Machine-learning estimates, not calculations

CuAu(110) [P4/mmm] on top of Fe$_3$C(010) [Pnma]
functional: ML-estimated r²SCAN+rVV10
work per unit area to separate the interface into two free surfaces: 3.4 J m-2

R-3m RbSmO2(0001) on Fm-3m GeTe(111)
functional: ML-estimated r²SCAN+rVV10
work per unit area to separate the interface into two free surfaces: 0.4 J m-2

Cmcm CaSO4(010) on Pnnm OsSb2(101)
functional: ML-estimated r²SCAN+rVV10
work per unit area to separate the interface into two free surfaces: 0.4 J m-2

Li(110) [Im$\bar{3}$m] on top of Bi$_2$Ir$_2$O$_7$(110) [Fd$\bar{3}$m]
functional: ML-estimated r²SCAN+rVV10
work per unit area to separate the interface into two free surfaces: 3 J m-2

ZrAl$_3$(001) [I4/mmm] on top of YSF(10$\bar{1}$0) [P6$_3$/mmc]
functional: ML-estimated r²SCAN+rVV10
remark: this method failed a lab check: work of separation
work per unit area to separate the interface into two free surfaces: 0.8 J m-2

Bi(0001) [R$\bar{3}$m] on top of Ta(100) [Im$\bar{3}$m]
functional: ML-estimated r²SCAN+rVV10
work per unit area to separate the interface into two free surfaces: 2.1 J m-2

GeSe(001) [Pnma] on top of BiOF(001) [P4/nmm]
functional: ML-estimated r²SCAN+rVV10
work per unit area to separate the interface into two free surfaces: 0.2 J m-2

P4/nmm ZrS(001) on I4/m Ta4N5(001)
functional: ML-estimated r²SCAN+rVV10
work per unit area to separate the interface into two free surfaces: 1.2 J m-2

CeO$_2$(110) [Fm$\bar{3}$m] on top of KF(100) [Fm$\bar{3}$m]
functional: ML-estimated r²SCAN+rVV10
work per unit area to separate the interface into two free surfaces: 0.9 J m-2

SrBi$_2$Ta$_2$O$_9$(100) [Cmc2$_1$] on top of CoAl$_2$O$_4$(100) [Fd$\bar{3}$m]
functional: ML-estimated r²SCAN+rVV10
work per unit area to separate the interface into two free surfaces: 3.8 J m-2

Tl(0001) [P6$_3$/mmc] on top of AlF$_3$(0001) [R$\bar{3}$c]
functional: ML-estimated r²SCAN+rVV10
remark: this method failed a lab check: work of separation
work per unit area to separate the interface into two free surfaces: 0.3 J m-2

Fm-3m Co2MnSi(110) on Im-3m Ta(110)
functional: ML-estimated r²SCAN+rVV10
work per unit area to separate the interface into two free surfaces: 5 J m-2

Cr$_5$B$_3$(001) [I4/mcm] on top of Mg(0001) [P6$_3$/mmc]
functional: ML-estimated r²SCAN+rVV10
work per unit area to separate the interface into two free surfaces: 2.9 J m-2

P63/mmc Nb4AlC3(0001) on Cmcm ScGe2(010)
functional: ML-estimated r²SCAN+rVV10
work per unit area to separate the interface into two free surfaces: 4.4 J m-2

Pd$_2$B(010) [Pnnm] on top of GaAs(110) [F$\bar{4}$3m]
functional: ML-estimated r²SCAN+rVV10
remark: this method failed a lab check: work of separation
work per unit area to separate the interface into two free surfaces: 1.5 J m-2

Al(001) on WC-ended W2C(110) (ζ-Fe2N structure)
functional: ML-estimated r²SCAN+rVV10
remark: this method has passed no lab check, and failed one on pairs that react
reversible work per unit area to separate the interface into two free surfaces: 3.3 J m-2

Rh(111) [Fm$\bar{3}$m] on top of MgPdF$_6$(01$\bar{1}$2) [R$\bar{3}$]
functional: ML-estimated r²SCAN+rVV10
remark: this method failed a lab check: work of separation
work per unit area to separate the interface into two free surfaces: 2.2 J m-2

LaZn(110) [Pm$\bar{3}$m] on top of Er(0001) [P6$_3$/mmc]
functional: ML-estimated r²SCAN+rVV10
work per unit area to separate the interface into two free surfaces: 2.2 J m-2

NiAl(110) [Pm$\bar{3}$m] on top of PtCoO$_2$(01$\bar{1}$2) [R$\bar{3}$m]
functional: ML-estimated r²SCAN+rVV10
work per unit area to separate the interface into two free surfaces: 2.7 J m-2

Sm(0001) [P6$_3$/mmc] on top of Hf$_3$AlN(010) [Cmcm]
functional: ML-estimated r²SCAN+rVV10
work per unit area to separate the interface into two free surfaces: 2.9 J m-2

CoCr$_2$O$_4$(100) [Fd$\bar{3}$m] on top of Li$_2$S(110) [Fm$\bar{3}$m]
functional: ML-estimated r²SCAN+rVV10
work per unit area to separate the interface into two free surfaces: 1.7 J m-2

NiB(010) [Cmcm] on top of InSe(0001) [P$\bar{6}$m2]
functional: ML-estimated r²SCAN+rVV10
remark: this method failed a lab check: work of separation
work per unit area to separate the interface into two free surfaces: 0.4 J m-2

Si(110) [Fd$\bar{3}$m] on top of C(111) [Fd$\bar{3}$m]
functional: ML-estimated r²SCAN+rVV10
work per unit area to separate the interface into two free surfaces: 4.8 J m-2

Pm-3m CuAu3(100) on P4/nmm LaCuOSe(102)
functional: ML-estimated r²SCAN+rVV10
remark: this method failed a lab check: work of separation
work per unit area to separate the interface into two free surfaces: 1.4 J m-2

W(110) [Pm$\bar{3}$n] on top of Mo$_3$Te$_4$(01$\bar{1}$2) [R$\bar{3}$]
functional: ML-estimated r²SCAN+rVV10
work per unit area to separate the interface into two free surfaces: 2.4 J m-2

Zr(0001) on top of rutile-structured TiO$_2$(110)
functional: ML-estimated r²SCAN+rVV10
remark: this method failed a lab check: a work of adhesion's change between two substrates
reversible work per unit area to separate the interface into two free surfaces: 3.3 J m-2

Pm-3n V3Sn(100) on Cmcm CaAg(010)
functional: ML-estimated r²SCAN+rVV10
work per unit area to separate the interface into two free surfaces: 1.9 J m-2

CdS(0001)B [P6$_3$mc] on top of InSe(0001) [R3m]
functional: ML-estimated r²SCAN+rVV10
work per unit area to separate the interface into two free surfaces: 0.4 J m-2

W(110) on top of LiYF$_4$(112)
functional: ML-estimated r²SCAN+rVV10
remark: this method failed a lab check: a work of adhesion's change between two substrates
reversible work per unit area to separate the interface into two free surfaces: 0.6 J m-2

NbSe$_2$(0001) [P6$_3$/mmc] on top of Nb$_3$Te(110) [Pm$\bar{3}$n]
functional: ML-estimated r²SCAN+rVV10
work per unit area to separate the interface into two free surfaces: 2.5 J m-2

TiSi$_2$(021) [Cmcm] on top of NaHF$_2$(01$\bar{1}$2) [R$\bar{3}$m]
functional: ML-estimated r²SCAN+rVV10
remark: this method failed a lab check: work of separation
work per unit area to separate the interface into two free surfaces: 0.4 J m-2

Nd(0001) [P6$_3$/mmc] on top of ScGe(001) [Cmcm]
functional: ML-estimated r²SCAN+rVV10
work per unit area to separate the interface into two free surfaces: 2 J m-2